Calculated results with some random noise added

Crystal; Space group; System; Method; Remark; Result
GaP (gallium phosphide); F-43m; He_i migration, zinc-blende, neutral charge state; approximate r²SCAN; -; migration barrier (in all three dimensions) 0.57 eV
Si; Fd-3m; Co migration by the interstitial mechanism, diamond-cubic, charge +1, unpaired electrons: 2; approximate HSE; -; migration barrier (in all three dimensions) 0.9 eV
Si3N4; P63/m; O migration by the interstitial mechanism, β-phase, charge 0; approximate r²SCAN; -; migration barrier (along [0 0 1]) 1.28 eV
BN (boron nitride); P6_3/mmc; vacancy-assisted diffusion of substitutional carbon on nitrogen sites, hexagonal, neutral charge state; approximate r²SCAN; -; migration barrier (in all three dimensions) 6.3 eV
HfO2 (hafnium oxide); P2_1/c; Br_i migration, monoclinic, 1- charge state; approximate r²SCAN; The r2SCAN search in 240 sites also met a path whose top is at only about 1.2 eV; migration barrier (within the (1 0 0) plane) 1.52 eV
ZnSe (zinc selenide); F-43m; P_i migration, zinc-blende, 1- charge state; approximate HSE; -; migration barrier (in all three dimensions) 1.36 eV
TiSi2 (titanium disilicide); Fddd; vacancy-assisted diffusion of substitutional molybdenum on titanium sites, C54; approximate r²SCAN; In r2SCAN the search met a form with two or more host atoms on other elements' sites, 1.2 eV under the path's top; migration barrier (in all three dimensions) 5.23 eV
SnO2; P42/mnm; As migration by the interstitial mechanism, rutile, charge +3; approximate r²SCAN; r2SCAN's barrier changed by -0.36 eV from the smaller supercell to the larger, so it may not be converged in the cell's size; migration barrier (in all three dimensions) 1.76 eV
ZrSiO4 (zirconium silicate); I4_1/amd; Sn_i migration, zircon-type, neutral charge state; approximate r²SCAN; -; migration barrier (along [0 0 1]) 0.58 eV
LaAlO3 (lanthanum aluminate); R-3c; Sn_i migration, rhombohedral, neutral charge state; approximate r²SCAN; r2SCAN's barrier changed by -0.60 eV from the smaller supercell to the larger, so it may not be converged in the cell's size; migration barrier (in all three dimensions) 1.47 eV
ZnS; F-43m; Ga migration by the interstitial mechanism, zinc-blende, charge +1; approximate HSE; -; migration barrier (in all three dimensions) 0.61 eV
BAs (boron arsenide); F-43m; F_i migration, zinc-blende, 1- charge state; approximate r²SCAN; -; migration barrier (in all three dimensions) 0.76 eV
Y3Al5O12 (YAG); Ia-3d; Br_i migration, garnet, 1- charge state; approximate HSE; In r2SCAN a form with the displaced host atom further from the guest, or the host further rearranged, lies up to 0.9 eV below the lowest compact form; migration barrier (in all three dimensions) 1.6 eV
Cu2O (cuprous oxide); Pn-3m; Zn_i migration, cuprite, 2+ charge state; approximate r²SCAN; "In r2SCAN a form with the displaced host atom further from the guest, or the host further rearranged, lies up to 0.1 eV below the lowest compact form; The lowest form's or the saddle's largest moves, in the smaller cell and then in HSE06, add up to over 0.8 Å, so HSE06's value is less sure"; migration barrier (in all three dimensions) 0.5 eV
SiGe; F-43m; Sn_i migration, ordered zinc-blende, neutral charge state; approximate r²SCAN; -; migration barrier (in all three dimensions) 1.54 eV
TiC; Fm-3m; Ga migration by the vacancy mechanism, rock-salt, on Ti's site, paired with a vacancy of Ti; approximate r²SCAN; "The search reached its limit of time before it had tried every likely hop, so a lower path is likelier than usual; In r2SCAN the search met a form with two or more host atoms on other elements' sites, 3.9 eV under the path's top; The C atoms round a vacancy of Ti can bond to each other in many ways, of which a search meets only some"; migration barrier (in all three dimensions) 6.76 eV
YOF (yttrium oxyfluoride); R-3m; Co_i migration, rhombohedral, 1+ charge state, unpaired electrons: 2; approximate HSE; In r2SCAN the search met a form with two or more host atoms on other elements' sites, 1.6 eV under the path's top; migration barrier (within the (0 0 1) plane) 1.92 eV
YF3 (yttrium fluoride); Pnma; Ga_i migration, orthorhombic, 1+ charge state; approximate r²SCAN; -; migration barrier (along [0 1 0]) 0.54 eV
GaAs (gallium arsenide); F-43m; Ca_i migration, zinc-blende, 2+ charge state; approximate r²SCAN; -; migration barrier (in all three dimensions) 1.24 eV
ZrO2 (zirconia); P2_1/c; Al_i migration, monoclinic, 3+ charge state; approximate r²SCAN; -; migration barrier (within the (1 0 0) plane) 2.3 eV
TiO2 (titanium dioxide); P4_2/mnm; vacancy-assisted diffusion of substitutional scandium on titanium sites, rutile, 5- charge state; approximate HSE; The guest and the vacancy have formal charges of one sign, so they may repel, and be kept together only by the definition; migration barrier (in all three dimensions) 1.55 eV
Si2N2O (disilicon dinitride oxide); Cmc2_1; Au_i migration, orthorhombic, 1- charge state; approximate r²SCAN; -; migration barrier (along [0 0 1]) 0.31 eV
SnO (tin monoxide); P4/nmm; vacancy-assisted diffusion of substitutional sulfur on oxygen sites, tetragonal, neutral charge state; approximate r²SCAN; The lowest form's or the saddle's largest moves, in the smaller cell and then in HSE06, add up to over 0.8 Å, so HSE06's value is less sure; migration barrier (within the (0 0 1) plane) 1.13 eV
AlN (aluminum nitride); P6_3mc; S_i migration, wurtzite, neutral charge state; approximate r²SCAN; -; migration barrier (in all three dimensions) 1.69 eV
AlAs; F-43m; Si migration by the interstitial mechanism, zinc-blende, charge +2; approximate HSE; At the highest saddle the closed shell isn't the lowest electronic state; migration barrier (in all three dimensions) 0.98 eV
NiSi (nickel monosilicide); Pnma; H_i migration, orthorhombic; approximate r²SCAN; -; migration barrier (along [0 1 0]) 0.11 eV
SrTiO3 (strontium titanate); I4/mcm; Hf_i migration, tetragonal, 3+ charge state, unpaired electrons: 1; approximate r²SCAN; -; migration barrier (in all three dimensions) 2.59 eV
SiO2 (silica); P3_221; As_i migration, α-quartz, 1- charge state; approximate r²SCAN; -; migration barrier (along [0 0 1]) 0.93 eV
Al (aluminum); Fm-3m; B_i migration, fcc; approximate r²SCAN; -; migration barrier (in all three dimensions) 1.48 eV
Ag (silver); Fm-3m; vacancy-assisted diffusion of substitutional zirconium on silver sites, fcc; approximate r²SCAN; -; migration barrier (in all three dimensions) 0.74 eV
La2O3; P-3m1; Au migration by the interstitial mechanism, hexagonal, charge -1; approximate r²SCAN; In r2SCAN a form with the displaced host atom further from the guest, or the host further rearranged, lies up to 0.2 eV below the lowest compact form; migration barrier (within the (0 0 1) plane) 0.66 eV
Sc2O3 (scandium oxide); Ia-3; vacancy-assisted diffusion of substitutional chlorine on oxygen sites, bixbyite, 1+ charge state; approximate HSE; At the lowest form or the saddle a carrier is only weakly bound, and spreads over much of the supercell; migration barrier (in all three dimensions) 2.43 eV